Estimates, from a fitted model

Columns: ML-estimated highest zone-centre phonon frequency [cm⁻¹]; ML-estimated bulk modulus [GPa]; ML-estimated Debye characteristic temperature [kelvins]
Pr2(TeO4)3 is 799, 110, 385
K2PtI4 is 194, 11, 114
spinel MnNi2O4 is 654, 180, 486
K6Mo2S7ClF3 is 631, 19, 203
K2AgInCl6 is 308, 26, 185
RbLiSi2O5 is 1153, 50, 455
Ti(MgS2)2 is 427, 61, 400
Mg2InTaO6 is 764, 170, 512
CdRu2Br8 is 282, 16, 136
Li3Nb6Ag13 is 293, 110, 264
Ca2NiTeO6 is 743, 150, 489
Er5P3 is 297, 90, 271
GaAs0.06P0.94 is 378, 80, 436
SrCu2As1.74P0.26 is 242, 68, 256
Cd0.99Hg0.01Te is 148, 41, 159
YCu2Ni2 is 275, 120, 314